Within ML-r²SCAN, YRh4Si2 (P42/mnm) is found to have an imaginary dielectric function ε2 (interband only) at 5 eV of 7.0.
Within ML-r²SCAN+rVV10, ordered Cs0.5K1.5SnCl4 (P1) is found to have a me* along c of 1.4 m_0.
Sn3W4 (R-3m) was studied in ML-r²SCAN+rVV10, where its mean ε2 over 800–2500 nm (interband only, no Drude term) equals 37.
Pd2NiCu (P4/mmm) was studied in ML-r²SCAN, where its shear wave velocity equals 2.4 km/s.
Within ML-r²SCAN+rVV10, Sr2CaAl2P4 (C2/m) (at T = 300 K) is found to have a thermal diffusivity α (lattice only) of 2.4 mm²/s.
ordered NiHf0.5Zr0.5S3 (P312) (at T = 300 K) was studied in ML-r²SCAN+rVV10, where its anharmonic phonon line width in % of frequency (heat-capacity-weighted average) equals 2.2.
Within ML-r²SCAN+rVV10, VCr2Hg5 (Cmcm) is found to have a spin polarization at EF of 1 %.
MnPd4Zn (C2/m) was studied in ML-r²SCAN, where its logarithmic derivative of the magnetic moment with respect to volume equals 0.2.
Within ML-r²SCAN+rVV10 shifted to the HSE06 gap, Ba3Sr6Al4Sb10 (Pnma) is found to have an optical absorption coefficient for vertical transitions at a wavelength of 589 nm of 12 per μm.
A carbon-on-nitrogen substitution (C_N) in MgGeN2 (Pna21) (at the chemical potential limit most favorable to the defect) was studied in ML-r²SCAN with HSE06 band edges (remark: further charges may be stable), where its defect formation energy ΔHD,q (q = -1, EF = EV) equals 4.8 eV.
Within ML-r²SCAN+U, Mg2BeMnO4 (I-42m) is found to have a longitudinal elastic wave velocity (vl) of 8.1 km/s.
RbBa2F5 (C2) was studied in ML-r²SCAN shifted to the HSE06 gap, where its predicted absorption onset relative to the band gap equals 0.18 eV.
RhPt3In2 (Pmc21) was studied in ML-r²SCAN, where its imaginary dielectric function ε2 (interband only) at 1.5 eV equals 32.
CoCu3Al6 (R-3m) was studied in ML-r²SCAN, where its ratio of bulk to shear moduli (K/G) equals 1.5.
Rb3ScSbSe19 (P-31m) was studied in ML-r²SCAN, where its vibrational Helmholtz energy A_vib at 50 K equals 22 meV/atom.
Within ML-r²SCAN, Hf2Sn3Co8In3 (Pm-3m) is found to have a density of 10 g cm⁻³.